Estimates, from a fitted model

For each compound: ML-estimated band gap [eV]; ML-estimated melting point T_m [K]; ML-estimated atomic volume Ω [Å³]; ML-estimated shear modulus [GPa]
Si0.92Ge0.08O2 7.89 1391 12.8 42.4
K₂S₀.₄Te₀.₆ 2.03 1149 40 8.3
Cd₀.₂₃Hg₀.₇₇Se 0.46 1067 28 15.2
CaSnAs₀.₀₈P₁.₉₂O₈ [C2/m] 5.08 1529 12.5 46.8
BiZn₂PO₆ 3.31 1229 12.4 40.0
GaAs₀.₉₆P₀.₀₄ 1.45 1410 23 46.7
Mo₀.₀₇Ge₀.₉₃S₂ [P6₃/mmc] 2.51 997 24 14.1
RbTa₃Te₁.₉S₀.₁O₁₂ 3.91 1449 15.1 43.9